To the reader: each result here is what a machine-learned model estimates the named functional would give, not a calculation or measurement. Some random noise has been added.

ML-r2SCAN puts the work of separation after relaxation for the Cu(001)-on-V2C(111) (ζ-Fe2N structure) interface carrying a sheet density of 2.2e14 Zr atoms per cm² (remark: not checked against measurements) at 3.00 J/m².
For reference, the ML-r2SCAN+rVV10 work of separation (relaxed separated slabs minus the joined interface, per unit area, with the impurity on its preferred side) for the NiAl(110)/rhombohedral perovskite-type LaAlO3(10-10) interface with 8.6 atoms/nm² of Cl (remark: this method failed a lab check: a work of adhesion's change between two substrates) is 0.60 J/m².
For reference, the ML-r2SCAN relaxed separation energy per unit area for a layer of Cu(111) on a substrate of corundum-type In2O3(01-12) with 3.9 N atoms per square nanometre sandwiched between them (remark: not checked against measurements) is 0.9 J/m2.
The relaxed separation work for NiAl(110) deposited over H impurities at 1.4e15 cm⁻² on Ta2C(01-11) (anti-CdI2 structure) (remark: not checked against measurements), according to ML-r2SCAN, is about 1.7 J/m2.
For a layer of Cr(110) on a substrate of GeO2(110) (rutile structure) with 8.4 atoms/nm² of O sandwiched between them (remark: this method failed a lab check: a work of adhesion's change between two substrates), the relaxed interfacial work of separation expected from ML-r2SCAN+rVV10 is 1.1 J/m².
If you need the work of separation after relaxation for Rh(001)/tetragonal zirconia-type HfO2(001) with 11.0 atoms/nm² of C between film and substrate (remark: this method failed a lab check: a work of adhesion's change between two substrates), ML-r2SCAN+rVV10 gives 1.06 J/m².
The relaxed work of separation (cost per unit area of detaching the film, with the impurity on the more favourable face) obtained with ML-r2SCAN+rVV10 for Cr(110) deposited over B at an areal density of 4.2 nm^-2 on NbN(110) (rock salt structure) (remark: this method has passed no lab check, and failed one on pairs that react) is about 4.4 J/m².
When the Pt(111)/rutile-type TiO2(110) interface after the addition of 9.1 atoms/nm² of O (remark: this method failed a lab check: a work of adhesion's change between two substrates) is treated with ML-r2SCAN+rVV10, the work of separation (relaxed, with the impurity staying on whichever surface gives the lower energy) is about 0.5 J/m².
The separation energy per unit area (after relaxation, impurity kept on the side that minimizes the energy) that ML-r2SCAN+rVV10 assigns to Ru(0001) in contact with rock salt-type TaN(001) across an interface containing 8.3e14 Cl atoms per square centimetre (remark: this method has passed no lab check, and failed one on pairs that react) is about 0.88 J/m2.
System: the Ag(111)/Ta3N5(110) (pseudobrookite structure) stack with Al at a dose of 1.2e15 cm^-2 between the layers (remark: this method failed its lab check); functional: ML-r2SCAN+rVV10; work of separation after relaxation: about 1.33 J/m2.
Next is V(110) on rhombohedral perovskite-type LaAlO3(11-20) with O impurities at 9.9e14 cm⁻² where the two meet (remark: not checked against measurements), where ML-r2SCAN puts the relaxed separation work (lower of the values for leaving the impurity on the film or on the substrate) at 1.42 J/m².
Checked the ML-r2SCAN+rVV10 relaxed work of separation (impurity left on the energetically preferred surface) for W(110) bonded to X1 oxyorthosilicate-type La2SiO5(-101) with O at 1/2 monolayer coverage in between (remark: this method failed a lab check: a work of adhesion's change between two substrates) and got 1.2 J/m².
The ML-r2SCAN number for the relaxed separation energy per unit area of the Sn(100)/LiTaO3(10-10) (lithium niobate structure) stack with an amount of N equivalent to 1/3 ML between the layers (remark: not checked against measurements) is 0.40 J/m².
Within ML-r2SCAN+rVV10, the relaxed separation work (lower of the values for leaving the impurity on the film or on the substrate) for a film of Cu(111) on HfO2(-111) (baddeleyite structure) with O at a coverage of 0.19 ML at the interface (remark: this method failed a lab check: a work of adhesion's change between two substrates) comes to 1.63 J/m2.
